Wherever a method is named below, the value is a machine-learned estimate of what it would give, not a calculation or measurement. Some random noise has been added.

According to ML-estimated r2SCAN, the interfacial work of separation for Au(111) on WB(112) (α-MoB structure) with a sheet density of 6.1e14 B atoms per cm² trapped beneath the film (remark: not checked against measurements) equals 2.2 J/m2.
[ML-estimated r2SCAN+rVV10] The work of separation (relaxed separated slabs minus the joined interface, per unit area, with the impurity on its preferred side) for the interface between Y(0001) and anti-CdI2-type Ta2C(01-11) containing 4.3e14 Cl atoms per square centimetre (remark: this method has passed no lab check, and failed one on pairs that react) is about 2.23 J/m2.
In this work, the work of separation (relaxed separated slabs minus the joined interface, per unit area, with the impurity on its preferred side) for an overlayer of Cd(0001) on β-YF3-type YF3(010) with C at a coverage of 0.73 ML at the buried interface (remark: this method failed a lab check: a work of adhesion's change between two substrates) at the ML-estimated r2SCAN+rVV10 level is 0.39 J/m².
For the film-substrate work of separation (including relaxation, with the impurity remaining on the surface where it is more stable) of the K(110)/B-ended Ta2B(001) (CuAl2 structure) junction incorporating 4.5e14 Cr atoms per square centimetre (remark: not checked against measurements), ML-estimated r2SCAN yields 0.87 J/m2.
